BeC4N6 in Pnma | ML-r2SCAN + SOC | coefficient α of the linear-in-k spin splitting in the conduction band: 0.000 eV Å
strontium scandium antimonide (Sr3Sc2Sb4) in C2/m | ML-r2SCAN + SOC | coefficient α of the linear-in-k spin splitting in the conduction band: 0.000 eV Å
calcium lead telluride (CaPb3Te4) in P1 | ML-r2SCAN + SOC | coefficient α of the linear-in-k spin splitting in the conduction band: 1.234 eV Å
barium strontium zirconium oxide (BaSr3Zr8O20) in P-1 | ML-r2SCAN + SOC | coefficient α of the linear-in-k spin splitting in the conduction band: 0.000 eV Å
calcium molybdenum oxide (Ca3MoO6) in R3 | ML-r2SCAN + SOC | coefficient α of the linear-in-k spin splitting in the conduction band: 0.103 eV Å
mercury tantalum oxide (HgTaO3) in P-1 | ML-r2SCAN + SOC | coefficient α of the linear-in-k spin splitting in the conduction band: 0.000 eV Å
strontium tin fluoride (SrSn2F10) in C2/c | ML-r2SCAN + SOC | coefficient α of the linear-in-k spin splitting in the conduction band: 0.000 eV Å
Mn14H15Cl2HgP3 in P-1 | ML-r2SCAN + SOC | coefficient α of the linear-in-k spin splitting in the conduction band: 0.000 eV Å
In(O2)F4 in C2/m | ML-r2SCAN + SOC | coefficient α of the linear-in-k spin splitting in the conduction band: 0.000 eV Å
bismuth zirconium tin oxide (Bi16Zr7SnO40) in Cm | ML-r2SCAN + SOC | coefficient α of the linear-in-k spin splitting in the conduction band: 0.278 eV Å
B14H14O6 in P-1 | ML-r2SCAN + SOC | coefficient α of the linear-in-k spin splitting in the conduction band: 0.000 eV Å
Sr3Ca3Te3N2 in R-3c | ML-r2SCAN + SOC | coefficient α of the linear-in-k spin splitting in the conduction band: 0.000 eV Å
Cs6NaScCu6F22 in Fm-3m | ML-r2SCAN + SOC | coefficient α of the linear-in-k spin splitting in the conduction band: 0.000 eV Å
silver magnesium aluminum selenide (AgMgAlSe3) in Cm | ML-r2SCAN + SOC | coefficient α of the linear-in-k spin splitting in the conduction band: 0.079 eV Å
zinc aluminum tin oxide (ZnAl2SnO6) in I-42m | ML-r2SCAN + SOC | coefficient α of the linear-in-k spin splitting in the conduction band: 0.045 eV Å
Li3GaMo2O6(AsO4)2 in P-1 | ML-r2SCAN + SOC | coefficient α of the linear-in-k spin splitting in the conduction band: 0.000 eV Å
Rb6DyMg9SBr25 in P-1 | ML-r2SCAN + SOC | coefficient α of the linear-in-k spin splitting in the conduction band: 0.000 eV Å
cesium lanthanum magnesium selenide (CsLaMgSe3) in Cmcm | ML-r2SCAN + SOC | coefficient α of the linear-in-k spin splitting in the conduction band: 0.000 eV Å
barium zinc oxide (Ba3ZnO4) in Pmmm | ML-r2SCAN + SOC | coefficient α of the linear-in-k spin splitting in the conduction band: 0.000 eV Å
magnesium chromium oxide (Mg3CrO6) in R-3 | ML-r2SCAN + SOC | coefficient α of the linear-in-k spin splitting in the conduction band: 0.000 eV Å
sodium lithium beryllium oxide (Na3Li3Be2O5) in P1 | ML-r2SCAN + SOC | coefficient α of the linear-in-k spin splitting in the conduction band: 0.029 eV Å
bismuth indium tantalum oxide (BiInTa2O8) in Pm | ML-r2SCAN + SOC | coefficient α of the linear-in-k spin splitting in the conduction band: 0.341 eV Å
B16H20N2O8 in P-1 | ML-r2SCAN + SOC | coefficient α of the linear-in-k spin splitting in the conduction band: 0.000 eV Å
SrMg2Ti2SnO9 in R3m | ML-r2SCAN + SOC | coefficient α of the linear-in-k spin splitting in the conduction band: 0.053 eV Å